Task: estimate the ML-DFT-r2SCAN result for LaB6 on InAs(001).
Answer: energy per unit interface area 0.84 J m-2

Task: estimate the ML-DFT-r2SCAN result for a neutral O vacancy in AsIrO4 (I41md) (O-rich).
Answer: E_f 2.53 eV

Task: estimate the ML-r2SCAN+rVV10 result for amorphous Al16.2Hf12.7Ba10.7O60.4 (remark: a learned potential made the glass).
Answer: E_form -3.43 eV atom⁻¹

Task: estimate the ML-r2SCAN+rVV10 result for the Cu (001)–YPO4 (100) (zircon structure) interface (remark: this method failed a lab check).
Answer: W_sep 0.79 J m-2

Q: What does ML-DFT-r2SCAN give for MgBe4AlP7 (P1)?
A: The electron effective mass is 0.42 m_e.

Task: estimate the ML-DFT-r2SCAN result for CaSc5In6 (Immm).
Answer: formation energy per atom -0.51 eV atom⁻¹

Q: What does ML-DFT-r2SCAN give for Ba3AlN3 (Pnma) (temperature: 300)?
A: The direction-averaged phonon thermal conductivity of the isotopically pure crystal at 300 K from the Boltzmann transport equation with r2SCAN is 1.53 W/(m·K).

Task: estimate the ML-r2SCAN+rVV10 result for C24H22Li2O12As4 (R-3m).
Answer: hole effective mass 6.2 m_e

Task: estimate the ML-r2SCAN+rVV10 result for Pt(111) on TiSi-ended Ti5Si3(0001) (Mn5Si3 structure) (remark: this method failed a lab check).
Answer: W_sep 5.06 J m-2

Q: What does ML-DFT-r2SCAN give for the (10-11) facet of SrIr2O6 (P-31m)?
A: The surface energy γ is 0.93 J m-2.

Task: estimate the ML model of the study of adsorption in HSE06 (starting from r2SCAN's structures) result for the (010) surface of BaCaThSn2 (Imm2).
Answer: HSE06 adsorption energy of CO -1.53 eV

Q: What does ML-DFT-r2SCAN give for B and P on each other's sites in BP (P63mc) (charge: 0)?
A: The antisite pair formation energy (nearby sites) is 2.67 eV.